Calculated results with some random noise added

baddeleyite-type HfO2, Si_Hf–Nb_Hf pair by approximate DFT-HSE06 -> association energy ((Nb_Hf–Si_Hf)× from Nb_Hf× + Si_Hf×, positive if bound) -0.04 eV